Estimated by a model fitted to DFT

Compound & Symmetry & System & Method & Result \\
\hline
4H-SiC & - & Ni_C-F_i complex & ML-estimated HSE06 & binding energy for E_F pinned at mid-gap 1.23 eV \\
beta-Ga2O3 & C2/m & vacancy on the O sublattice and an extra Li atom between lattice sites side by side & estimated HSE06 & binding energy evaluated at the conduction band's bottom 0.17 eV \\
ferroelectric orthorhombic HfO2 & - & Mo at a Hf site paired with Ti at a Hf site & ML-predicted HSE06 & complex binding energy for total charge -3 -0.08 eV \\
diamond cubic Si & Fd-3m & extra, interstitial lithium atom paired with interstitial manganese & ML-estimated HSE06 & reaction energy gain for Li_i(+1) + Mn_i(+1) → Li_i–Mn_i(+2) -0.04 eV \\